At the ML-optB86b-vdW level, MgP$_{2}$ in I4$_{1}$22, no. 98 shows a predicted bandgap energy of 1.1 eV.
At the ML-DFT-r2SCAN level, Ag$_{14}$InLaMg$_{5}$ in P4mm, no. 99 shows a predicted bandgap energy of 0.0 eV.